formula  space group  case  functional  result
tetragonal AgNbGe (silver niobium germanide)  P4/nmm  -  ML-DFT (r2SCAN)  ρλ product along the best axis 23.6 ×10⁻¹⁶ Ω m²
tetragonal AuAlSnTe4 (gold aluminum tin telluride)  I-4  -  ML-DFT (r2SCAN)  Young modulus 39.8 GPa
rhombohedral Mg4Ir2Si (magnesium iridium silicide)  R-3m  -  ML-DFT (r2SCAN)  longitudinal speed of sound 4.85 km/s
triclinic LuY2CuO6 (lutetium yttrium copper oxide)  P-1  T = 300 K  ML-DFT (r2SCAN)  lattice thermal diffusivity 2.64 mm²/s